Machine-learning estimates for possibly hypothetical materials.

ML-r²SCAN run on Ta4GaAlC2 in P-6m2, (11-20) surface finished: surface formation energy = 2.51 J/m^2
ML-r²SCAN run on ZrIr3 on CdZnTe2(001) finished: interfacial energy per unit area (γ_int) = 0.86 J/m^2
ML-r2SCAN, quasi-harmonic to first order run on Ti9Ir4Ge in I4/mcm finished: direction-averaged linear expansion coefficient αL(300 K) computed with the r2SCAN functional = 8.2 ppm/K
an ML model of a learned potential run on amorphous Al61Si25Ti14 oxide finished: density ρ = 2.83 g/cm3
ML-r2SCAN with HSE06's shift run on a-(SiO2)0.601(MgO)0.306(Al2O3)0.093 (remark: a learned potential made the glass; this method failed a lab check) finished: estimated band gap energy by the Tauc method = 6.16 eV
ML-r²SCAN run on Zr2Cu in I4/mmm, (213) surface finished: E_vac − EF = 3.61 eV
ML-HSE06 run on Ca2Mg2(CN2)N2 in R-3m finished: ΔHf = -0.83 eV/atom
ML-r2SCAN+rVV10 run on hexagonal GaN(11-20)/Ta3N5(001) stack (remark: this method failed a lab check) finished: separation work = 1.90 J/m^2
ML-HSE06 run on Cd4ZnSe5 in I-4 finished: ε∞ = 6.06
ML-HSE06 run on Sr4TeSe3 in P2/c, F(Te) center (remark: further charges may be stable) finished: (+/0) charge transition level above the VBM = 2.67 eV
ML-r2SCAN+rVV10 run on P-3m1 MgCl2(0001) on Fm-3m LaP(100) (remark: this method failed a lab check) finished: separation work = 0.23 J/m^2
ML-r2SCAN with HSE06 band edges run on MgLa/diamond(111) Schottky contact (remark: this method failed a lab check) finished: n-SBH = 4.16 eV